Estimates from a network trained on simulations for real and hypothetical materials

With ML-r2SCAN, we obtain for CaAu10Ga2 in Fmmm an interband ε2 (0.75 eV) of 76.

Calculations on SrCeCr2Sn2O12 in P-1 with ML-r²SCAN+U yield a log moment slope with log volume of 0.22.

With ML-r2SCAN, we obtain for Zn3CaO4 in Pmn2_1 a largest longitudinal d of 28.3 pC/N.

Calculations on Na3LiZr2Cu4Se8 in I-42m (at 300 K) with ML-r2SCAN yield a median lifetime (heat carriers) of 7.3 ps.

With ML-r²SCAN+U+rVV10, we obtain for NiMo2O7 in P2_1/c a lead of parallel spins over the best other order of -3 meV per magnetic atom.

Calculations on BaRaCa2Mn2F12 in P2_12_12_1 with ML-HSE06 yield a reflectance below the gap of 0.0403.

Calculations on Ag2ZnPd6 in C2/m with ML-r2SCAN yield an absorption of a small sphere in water (400 to 700 nm) of 19.4 μm²/μm³.

With ML-r²SCAN+rVV10 with HSE06 band edges, we obtain for the rhombohedral RbLuSe2(11-20)/hexagonal MoTe2(0001) heterointerface, lattice match 2 a conduction offset (film less substrate) of 1.48 eV.

Calculations on Mg2FePaO6 in R3 with ML-r2SCAN yield a lead of parallel spins over the best other order of -6 meV per magnetic atom.

With ML-r2SCAN, we obtain for the (31-1) facet of CaLa2B10O19 in C2 a filled surface states above valence top of 0.532 eV.

Calculations on LaPt2Hf in P4/mmm with ML-r2SCAN yield a reflectance (450 nm) of 43.0 %.

With ML-HSE06, we obtain for Y(SeO3)Cl in Pnma a reflectance below the gap of 0.071.